Approximate values from a learned model for known or invented materials.

| compound | space group | case | functional | result |
|---|---|---|---|---|
| LiMgVO₄ | Cmcm | at 300 K | ML-r²SCAN | κ_L (isotopically pure) 8.9 W/m·K |
| Zn2Cd6Ge3Bi6Se20 | P-43m | - | ML-r2SCAN+rVV10 | r2SCAN-BTE orientationally averaged lattice thermal conductivity at 300 K in the isotopically pure limit 0.73 W/m·K |
| PuNF | P4/nmm | at 300 K | ML-r²SCAN | κ_L (isotopically pure) 7.6 W/m·K |
| Be₂VN₃ | Cmce | at 300 K | ML-r²SCAN | κ_L (isotopically pure) 42 W/m·K |
| BaMgNi₂Mo₄O₁₆ | Cmc2₁ | at 300 K | ML-r2SCAN+U | κ_L (isotopically pure) 1.38 W/m·K |
| CrTi₆O₁₂ | P1̄ | at 300 K | ML-r2SCAN+U | κ_L (isotopically pure) 8.1 W/m·K |
| Rb₂Ag₂ZrSe₄ | P4₂/mcm | temperature: 300 | ML-r2SCAN+rVV10 | r2SCAN-BTE orientationally averaged lattice thermal conductivity at 300 K in the isotopically pure limit 0.69 W/m·K |
| La₃NbO₄S₃ | Pna2₁ | at 300 K | ML-r²SCAN | κ_L (isotopically pure) 2.08 W/m·K |
| Cd5Te4Se | P3m1 | at 300 K | ML-r²SCAN | κ_L (isotopically pure) 3.10 W/m·K |
| Magnéli phase Ti₅O₉ | - | at 300 K | ML-r²SCAN | κ_L (isotopically pure) 5.5 W/m·K |
| TbScBr₃ | C2/m | - | ML-r2SCAN+rVV10 | r2SCAN-BTE orientationally averaged lattice thermal conductivity at 300 K in the isotopically pure limit 2.81 W/m·K |
| Be2SSe | P-4m2 | at 300 K | ML-r²SCAN | κ_L (isotopically pure) 96 W/m·K |